Estimated by a model fitted to DFT

{"compound": "Ti5Al2C3(0001)/Cu3Au(110) interface", "method": "ML-r2SCAN+rVV10", "work of separation per unit area [J/m²]": 3.97}